Estimated by a model fitted to DFT

[ML-predicted HSE] CuAu-type GaInAs2, nearest-neighbor Nb_In–Mg_Ga pair, an ordered alloy: pairing energy (Mg_Ga^-1 + Nb_In^+2 ⇌ (Mg_Ga–Nb_In)^+1, isolated defects minus complex) = 0.54 eV
[ML-estimated HSE] alpha-Al2O3 (R-3c), interstitial Ni next to interstitial O: pairing energy (neutral pair from neutral constituents, isolated defects minus complex) = 1.77 eV
[ML-predicted HSE] wurtzite GaN (P63mc), Na on Ga's site next to interstitial Be: pairing energy (neutral pair from neutral constituents, isolated defects minus complex) = 7.76 eV
[surrogate HSE] monoclinic ZrO2, nearest-neighbor H_i–As_Zr pair: pairing energy (As_Zr^-3 + H_i^-1 ⇌ (As_Zr–H_i)^-4, isolated defects minus complex) = 0.17 eV